Surrogate-model predictions for real and hypothetical materials.

According to ML-r²SCAN, Ca7Sb2O12 [R32] has a compression modulus of 109 GPa.
At the ML-r²SCAN level, the (0 0 1) facet of GaHfRh$_{4}$Zn$_{2}$ [P4/mmm, No. 123] shows an electron work function of 4.29 eV.
According to ML-r²SCAN, Co$_{3}$In$_{2}$La$_{5}$Te$_{8}$ [Cmce, No. 64] has a shear modulus G of 27.9 GPa.
At the ML-r²SCAN level, O$_{6}$Si$_{2}$Zr [I$\bar{4}$, No. 82] shows a conduction-band effective mass of 4.3 mₑ.
At the ML-r²SCAN+rVV10 level, Au$_{4}$Cd$_{8}$K$_{3}$LiS$_{16}$ [P3, No. 143] shows a shear modulus G of 11.9 GPa.
According to ML-r²SCAN on a learned potential's paths, Ti diffusion via vacancies in Co$_{2}$PTi$_{8}$ [C2/m, No. 12] (path: the easiest) has a migration energy barrier of 0.57 eV.
According to ML-r²SCAN, O$_{8}$PuS$_{2}$Tl [C2/m, No. 12] has a valence-band hole effective mass of 47 mₑ.
According to ML-HSE06 + spin-orbit coupling, the Mg$_{0.1875}$Zn$_{0.8125}$O/Al$_{0.5625}$Ga$_{0.4375}$N interface, coherently strained to (10$\bar{1}$0)-oriented ZnO (remark: this method failed a lab check) has a conduction band step from Mg$_{0.1875}$Zn$_{0.8125}$O to Al$_{0.5625}$Ga$_{0.4375}$N of 0.65 eV.
According to ML-r²SCAN with HSE06's shift, amorphous In44Si35Zn10Sn11 oxide (remark: a learned potential made the glass; this method failed a lab check) has a predicted Tauc optical gap of 3.14 eV.
According to ML-r²SCAN, RuS$_{4}$Ti$_{2}$ [C2/m, No. 12] has a compression modulus of 111 GPa.
According to ML-r²SCAN, the (02-21) surface of Cr3VN2 [P-3m1] has a surface formation energy of 2.15 J m-2.
At the ML-r²SCAN+rVV10, averaged at 300 K level, C$_{12}$H$_{16}$N$_{6}$NiO$_{2}$S$_{2}$ [P$\bar{1}$, No. 2] shows a mean hole effective mass m$_{h}$* of 9.6 mₑ.
According to ML-r²SCAN+rVV10, bilayer SnAs$_{2}$Se$_{6}$ (remark: this method failed a lab check) has a separation energy per unit area of 0.273 J m-2.
At the ML-r²SCAN level, LaPd on an amorphous Al$_{2}$O$_{3}$ substrate, with 4.5 interfacial O atoms per nm² (remark: a learned potential made the glass) shows a work of separation with slabs frozen at the interface geometry of 2.92 J m-2.
At the ML-r²SCAN+rVV10 with HSE06 band edges level, a cubic Co$_{2}$MnSi(110) contact to trigonal CaMg$_{2}$As$_{2}$(10$\bar{1}$1) (remark: this method failed a lab check) shows an E$_{c}$ − E$_{F}$ at the interface of 0.74 eV.
At the ML model of the study of adsorption in HSE06 (starting from r²SCAN's structures) level, the (102) surface of CaPt3 [Pmmn] shows an E$_{ad}$ of O using HSE06 of 0.48 eV.
According to ML-r²SCAN, Al$_{3}$MgSr$_{3}$ [C2/m, No. 12] has a predicted band gap of 0.00 eV.
According to ML-r²SCAN, InLa$_{2}$Te [Cmcm, No. 63] has a compression modulus of 53 GPa.
At the ML-r²SCAN level, the (0 0 1) facet of BrN$_{4}$Nd$_{6}$S$_{4}$Tb [C2/m, No. 12] (from the bulk band edges) (remark: 4f levels left out) shows a valence band maximum below the vacuum level of 5.48 eV.
At the ML-r²SCAN level, ScSi$_{4}$Zr$_{3}$ [P2/c, No. 13] shows an intraband plasma frequency of 2.88 eV.
At the ML-HSE06 on a learned potential's paths level, Cd diffusion via vacancies in Cd$_{7}$Ga$_{8}$HgP$_{8}$S$_{8}$ [P1, No. 1] (ion charge: 2, path: the easiest) shows a migration energy barrier of 0.91 eV.
According to ML-r²SCAN+rVV10, amorphous Si–B–Zr–O (25.4 at.% Si, 6.2 at.% B, 2.7 at.% Zr and 65.6 at.% O) (remark: a learned potential made the glass) has a modulus of elasticity in tension of 56 GPa.
At the ML-HSE06 + spin-orbit coupling level, In0.75Al0.25P/In0.5625Al0.125Ga0.3125As0.5P0.5 on In0.9375Ga0.0625P(001) (remark: this method failed a lab check) shows a valence band step from In$_{0.5625}$Al$_{0.125}$Ga$_{0.3125}$As$_{0.5}$P$_{0.5}$ to In$_{0.75}$Al$_{0.25}$P of -0.28 eV.
According to ML-r²SCAN+rVV10, amorphous Al–Si–O–N (25.7 at.% Al, 17.9 at.% Si, 20.9 at.% O and 35.6 at.% N) (remark: a learned potential made the glass) has a formation energy of -1.88 eV per atom.